Surrogate-model predictions

{"compound": "wurtzite AlN", "space_group": "P63mc", "system": "Sc on Al's site next to Y on Al's site", "method": "surrogate HSE06 hybrid DFT", "E_bind (positive means attraction) for (Sc(Al)-Y(Al)) (q = +1) formed from Sc(Al) (q = 0) + Y(Al) (q = +1) [eV]": 0}
{"compound": "zincite (zinc oxide)", "system": "P-on-Zn substitution adjacent to F in an interstitial position", "method": "ML-predicted HSE06 hybrid DFT", "E_bind (positive means attraction) for neutral pair from neutral constituents [eV]": 2.94}